Surrogate-model predictions

compound & theory & remark & result \\
\hline
orthorhombic Fe$_3$Al$_2$Si$_4$(021) on rhombohedral MoB$_2$(10$\bar{1}$1) & ML-predicted r2SCAN+rVV10 & - & interface separation energy 4.4 J/m² \\
orthorhombic SrSn(001) on cubic SrO(100) & ML-predicted r2SCAN+rVV10 & this method failed a lab check: work of separation & interface separation energy 0.51 J/m² \\
P-3m1 NiTe2(0001) on I41/amd Mo2N(101) & ML-predicted r2SCAN+rVV10 & - & interface separation energy 2.52 J/m² \\
CsCl-type HoHg(100) on cubic Nb$_3$Sn(100) & ML-predicted r2SCAN+rVV10 & - & interface separation energy 3.24 J/m² \\
Ag(001) on In2O3(110) (bixbyite structure) & ML-predicted r2SCAN+rVV10 & this method failed a lab check: a work of adhesion's change between two substrates & work of interfacial separation per unit area 1.27 J/m² \\
MoSi2-type TaNi$_2$(112) on trigonal PtS$_2$(0001) & ML-predicted r2SCAN+rVV10 & this method failed a lab check: work of separation & interface separation energy 2.07 J/m² \\
Fm-3m Ag(110) on Fd-3m Ca2Ta2O7(110) & ML-predicted r2SCAN+rVV10 & this method failed a lab check: work of separation & interface separation energy 0.52 J/m² \\
cubic BaSnO$_3$(100) on tetragonal Ba$_2$CaWO$_6$(001) & ML-predicted r2SCAN+rVV10 & - & interface separation energy 3.09 J/m² \\
cubic ScAl$_3$(100) on body-centered tetragonal In(110) & ML-predicted r2SCAN+rVV10 & - & interface separation energy 1.71 J/m² \\
trigonal MgBr$_2$(0001) on orthorhombic Ag$_3$PS$_4$(010) & ML-predicted r2SCAN+rVV10 & - & interface separation energy 0.22 J/m² \\
I4/m Ti5Te4(100) on P3121 GaPO4(10-10) & ML-predicted r2SCAN+rVV10 & this method failed a lab check: work of separation & interface separation energy 0.64 J/m² \\
cubic Si(110) on orthorhombic Au$_2$O$_3$(010) & ML-predicted r2SCAN+rVV10 & - & interface separation energy 4.43 J/m² \\
bcc W(111) on trigonal CaCd$_2$P$_2$(10$\bar{1}$1) & ML-predicted r2SCAN+rVV10 & this method failed a lab check: work of separation & interface separation energy 2.85 J/m² \\
tetragonal Bi$_2$O$_2$Te(112) on tetragonal SnO(001) & ML-predicted r2SCAN+rVV10 & - & interface separation energy 0.34 J/m² \\
cubic Mg$_2$Ge(110) on tetragonal BaSrTi$_2$O$_6$(100) [perovskite (110)] & ML-predicted r2SCAN+rVV10 & - & interface separation energy 1.56 J/m² \\
bcc Ta(110) on AlB2-type YSi$_2$(11$\bar{2}$0) & ML-predicted r2SCAN+rVV10 & - & interface separation energy 3.35 J/m² \\